These calculated values have been blurred a little, so none is exact.

Entry for a phosphorus atom occupying a tellurium lattice site complexed with a gallium atom occupying a cadmium lattice site (P_Te–Ga_Cd) in zinc-blende CdTe: approximate DFT-HSE06 binding energy (positive if they attract) (between neutral defects) = 1.96 eV.
The approximate LDA (VASP, on a learned potential's structure, mesh ang: 48) value of the segregation energy per defect for a Σ3(112) grain boundary in Mo with N at interstitial site 1 is about -1.6 eV.
At the approximate DFT-r2SCAN level, the segregation energy (from the interior of Si) for the Si0.5Ge0.5/Si(110) heterojunction with Cl incorporated interstitially at the interface (0.6 x 10^14 cm^-2) (remark: the alloy is an ordered stand-in) is about -0.27 eV.
In the case of Sn on C's site next to Sn on C's site in C (Fd-3m) (remark: Sn_C–Sn_C(0) may not be converged), the metastable transition level above valence band (0/-1) from approximate DFT-r2SCAN is 3.96 eV.
System: a hydrogen interstitial complexed with the beryllium vacancy (H_i–V_Be) in wurtzite BeO (P6_3mc, hexagonal); functional: approximate DFT-HSE06; transition level above valence band (0/-1): about 1.65 eV.
The approximate r²SCAN+rVV10 with HSE06 band edges data give the electron barrier from the lower sheet into the upper for the TeO2/SnS vdW heterojunction as 0.12 eV.
The predicted segregation energy (from the interior of In0.5Al0.5As) for the Ge-for-Al or Ge-for-In substitution at the heterointerface of In0.5Al0.5As on (001)-oriented InP (0.72 x 10^14 cm^-2), using approximate DFT-r2SCAN, is 0.0 eV.
The binding energy (positive if they attract) (N_Te(-1) + v_Te(0) → N_Te–v_Te(-1)) that approximate DFT-HSE06 assigns to the tellurium vacancy complexed with a nitrogen atom occupying a tellurium lattice site (V_Te–N_Te) in cubic ZnTe (F-43m, cubic) (remark: the host may rearrange around N_Te–v_Te(-1); N_Te–v_Te can rearrange into a lower defect; v_Te can rearrange into a lower defect) is 0.4 eV.
Approximate DFT-HSE06 puts the migration barrier (in all three dimensions) for migration of the molybdenum interstitial in zinc-blende InP (F-43m, cubic, +1 charge state, unpaired electrons: 5) (remark: The test that the top is a first-order saddle didn't settle) at about 0.5 eV.
When the GaAs/Ge(110) heterojunction with F incorporated interstitially at the interface (1.46 x 10^14 cm^-2) is treated with approximate DFT-r2SCAN, the energy relative to the main interface site (as an interstitial, in the interface) is -0.04 eV.
Approximate DFT-r2SCAN predicts the upper bound on the migration barrier (in all three dimensions) for migration of the sulfur interstitial in rutile GeO2 (P4_2/mnm, tetragonal, +2 charge state) to be about 2.43 eV.
For reference, the approximate DFT-r2SCAN unrelaxed work of separation for a crystalline MgMo electrode on a-Al2O3, with 2 interfacial O atoms per nm² (remark: a learned potential made the glass) is 2.8 J/m².
The binding energy (positive if they attract) (Fermi level at the host's own trapped electron's level) obtained with approximate DFT-HSE06 for a fluorine atom occupying an oxygen lattice site complexed with an aluminum atom occupying a titanium lattice site (F_O–Al_Ti) in rutile TiO2 (remark: sensitive to the host's soft mode) is about 0.49 eV.
Modelling migration of the indium interstitial in zircon-type HfSiO4 (I4_1/amd, tetragonal, +3 charge state) with approximate DFT-r2SCAN, one finds that the migration barrier (along [0 0 1]) is 0.4 eV.
